ML-r2SCAN predicts that a (110)-oriented CrScN$_{3}$ surface [C2/c, monoclinic] has an E$_{vac}$ − E$_{VBM}$ of 5.63 eV.
ML-r2SCAN gives the crystalline Cr$_{3}$V/a-HfO$_{2}$ interface, interfacial oxygen 4.5 nm⁻² (remark: a learned potential made the glass; this method failed a lab check) an EWF of 4.12 eV.
ML-r2SCAN gives a (211)-oriented IrAl$_{4}$NbTa$_{8}$ surface [I4/mcm, tetragonal] a WF of 4.17 eV.
an ML model of a learned potential gives amorphous Si$_{9}$Sb$_{14}$Se$_{77}$ (at.%) a volumetric mass density of 4.29 g/cm3.
ML-r²SCANh predicts that La6MgGe2S14 [C2/c] has a predicted E$_{g}$ of 3.06 eV.
ML-r2SCAN predicts that AgCa$_{2}$C [R-3m, rhombohedral] has a predicted E$_{g}$ of 0.00 eV.
ML-r2SCAN gives Nb$_{2}$Hf$_{4}$C$_{3}$S$_{3}$ [C2/c, monoclinic] a bulk modulus K of 188 GPa.
ML-HSE06 predicts that the $\mathrm{N_{S}}$ defect in stannic sulfide [P-3m1, trigonal] (remark: further charges may be stable) has a charge-state transition level (0/-) referenced to the VBM of 1.31 eV.
ML-r2SCAN predicts that a (111)-oriented PtMo$_{7}$Zr$_{7}$Hf surface [Pmma, orthorhombic] has a surface energy σ of 2.38 J/m^2.
an ML model of a dielectric-dependent hybrid with spin–orbit coupling gives SrZr0.5Ti0.5O3/KTa0.25Sb0.75O3 on KNbO3(001) (remark: this method failed a lab check) a hole barrier from the first layer into the second layer of 0.36 eV.
ML-r²SCAN+rVV10 with HSE06 band edges predicts that I4/mmm Ca4Sb2O(001) on Fm-3m SrTe(100), fit 2 has a hole barrier from the film into the substrate of 0.91 eV.
ML-r²SCAN+U predicts that UGdCr$_{2}$O$_{6}$ [Fm-3m, cubic] has an electron effective mass of 1.41 m_e.
ML-r²SCAN with hybrid band edges predicts that a-Ta$_{0.7}$Y$_{0.3}$O$_{2.2}$ on an AlGaAs$_{2}$ substrate (remark: a learned potential made the glass; this method failed a lab check) has an electron barrier from the semiconductor into the insulator of 0.67 eV.
ML-r²SCAN+U gives MoO$_{2}$H [R3m, rhombohedral] (temp. 300 K) a κ$_{lat}$ without phonon-isotope scattering of 34 W/(m K).
ML-r²SCANh predicts that Be$_{8}$Hg$_{7}$PbS$_{16}$ [P1, triclinic] has an E$_{form}$ of -0.71 eV atom⁻¹.
ML-r²SCAN+rVV10 predicts that a (100)-oriented MgHg$_{2}$Te$_{3}$ surface [Cc, monoclinic] (from the bulk band edges) has an E$_{vac}$ − E$_{VBM}$ of 5.39 eV.
ML-r²SCAN+U and HSE06 gives Sr2Co2CuSn2F13 [P-31c] an optical dielectric constant of 2.61.
an ML model of a dielectric-dependent hybrid with spin–orbit coupling predicts that the interface of SrHf$_{0.75}$Zr$_{0.25}$O$_{3}$ with Pb$_{0.5}$Sr$_{0.5}$TiO$_{3}$ on a (001) LaInO$_{3}$ substrate (remark: this method failed a lab check) has a hole barrier from the first layer into the second layer of -1.36 eV.
ML-r²SCAN+rVV10 on a learned potential's paths gives Ge vacancy migration in Mg$_{4}$GeS$_{6}$ [Cc, monoclinic] (ion charge: 2, path: the easiest) a diffusion energy barrier of 1.10 eV.
ML-r2SCAN gives TiSi5Pt24Rh2 [Pbcm] an ω$_{p}$ of 2.82 eV.
ML-r²SCAN+rVV10 with HSE06 band edges gives GdAlO$_{3}$(100)/trigonal SiO$_{2}$(10-11), coincidence cell 2 (remark: 4f levels left out) a hole barrier from the film into the substrate of 1.37 eV.
ML-r²SCAN+rVV10 gives ZnTl$_{3}$Cl$_{5}$ [I4/mcm, tetragonal] an E$_{form}$ of -1.31 eV atom⁻¹.
ML-r²SCAN+rVV10 predicts that monolayer ZrNCl on Cd(10-10) has an unrelaxed work of separation W$_{sep}$ of 0.29 J/m^2.
ML-r²SCAN with HSE06 band edges gives PdCu$_{3}$/InAlP$_{2}$(001) (remark: this method failed a lab check) an electron barrier height of 1.15 eV.